These calculated values have been blurred a little, so none is exact.

We consider the Mo host with I solute at T = 600 K, for which the approximate DFT-r2SCAN solute segregation energy at the strongest trapping site is about -2.6 eV.
For the germanium–oxygen complex (Ge_Si–O_N) in β-trisilicon tetranitride (remark: the host may rearrange around Ge_Si–O_N(-3); some electrons of Ge_Si–O_N(-3) may be the host's own), we find the approximate DFT-r2SCAN metastable triple acceptor level (2-/3-) above E_v to be 5.27 eV.
With approximate DFT-r2SCAN, the solute segregation energy at the strongest trapping site for Ir in W at 600 K is -2.24 eV.
What does approximate DFT-r2SCAN give for the 3D migration energy E_m (upper bound) of interstitial aluminum (Al_i) diffusion in ordered crystalline indium gallium zinc oxide (P2/m, charge state +3) (remark: r2SCAN's barrier changed by +0.46 eV from the smaller supercell to the larger, so it may not be converged in the cell's size; In r2SCAN a form with the displaced host atom further from the guest, or the host further rearranged, lies up to 0.2 eV below the lowest compact form)? 2.80 eV.
The binding energy E_b (neutral defects, positive = bound) for the fluorine–indium complex (F_O–In_Zn) in zinc monoxide (ZnO), according to approximate DFT-HSE06, is about -0.7 eV.
We consider 1L SnS2 in contact with Ag (111), for which the approximate r2SCAN+rVV10 unrelaxed work of adhesion is about 1.64 J m-2.
Approximate DFT-HSE06 predicts the migration barrier along [0 1 0] for interstitial hafnium (Hf_i) diffusion in θ-aluminium oxide (C2/m, charge state +4) (remark: The lowest form distorts the whole of the smaller supercell, so paths through it had only the larger one's lighter search; In r2SCAN a form with the displaced host atom further from the guest, or the host further rearranged, lies up to 0.3 eV below the lowest compact form) to be 1.8 eV.
Turning to diffusion of cobalt-site tungsten via cobalt vacancies in hcp cobalt metal (P63/mmc), the approximate DFT-r2SCAN migration barrier for 3D diffusion amounts to about 0.97 eV.
Density functional theory with approximate LDA (Quantum ESPRESSO, on a learned potential's structure, mesh ang: 40) puts the segregation energy per defect for the Σ3 twist (110) molybdenum grain boundary with an impurity O atom occupying interstice 1 at about -1.72 eV.
Estimated segregation energy relative to bulk silicon for N incorporated on Ge or Si sites at the boundary between the Si0.75Ge0.25 layer and the underlying Si(110) (areal density 1.19 × 10¹⁴ cm⁻²) (remark: another sort of site lies lower; the alloy is an ordered stand-in) (approximate DFT-r2SCAN): about -0.22 eV.
For P63/mmc WSe2(0001) on P63mc CdS(0001)A, the E_c(WSe2) - E_c(CdS) expected from approximate r2SCAN+rVV10 with HSE06 band edges is 0.9 eV.
The approximate DFT-HSE06 prediction for the binding energy E_b (neutral defects, positive = bound) of S on O's site next to interstitial Li in β-Ga2O3 (C2/m) is 0.1 eV.
This section concerns the fluorine–germanium complex (F_O–Ge_Ga) in beta-gallia (C2/m), whose lowest calculated energy vs. the NN pair (charge +2, separation 4.4 Å) in approximate DFT-r2SCAN is about -0.52 eV.
